# Values estimated by a neural network for real and hypothetical materials (not simulated directly)

[ML-HSE06 with spin–orbit coupling] indium phosphide/In0.5Al0.1875Ga0.3125As0.5625P0.4375 heterojunction grown on In0.625Ga0.375P(001) (remark: this method failed a lab check): conduction-band edge of In0.5Al0.1875Ga0.3125As0.5625P0.4375 above that of InP = 0.15 eV
[ML-HSE06 with spin–orbit coupling] Zn0.625Cd0.375S/MgS on ZnTe(001) (remark: this method failed a lab check): conduction-band edge of MgS above that of Zn0.625Cd0.375S = 1.01 eV
[ML-HSE06 with spin–orbit coupling] Ge0.0625Si0.9375/Ge0.3125Si0.6875 heterojunction grown on Si0.375Ge0.625(001) (remark: this method failed a lab check): conduction-band edge of Si0.6875Ge0.3125 above that of Si0.9375Ge0.0625 = 0.22 eV
[ML-HSE06 with spin–orbit coupling] InAs/In0.75Ga0.25As0.1875P0.8125 on GaSb(001) (remark: this method failed a lab check): conduction-band edge of In0.75Ga0.25As0.1875P0.8125 above that of InAs = 0.39 eV